formula	space group	theory	predicted band gap [eV]
NaMg5BiTe3S	#87	ML-G0W0 with spin-orbit coupling	2.19